Formula & Theory & Interfacial energy [J/m^2] \\
\hline
Rh2P on Si(111), with segregated Se & ML-r2SCAN meta-GGA & 0.15 \\
Hf2Cu on AlSb(001) & ML-r2SCAN meta-GGA & 0.46 \\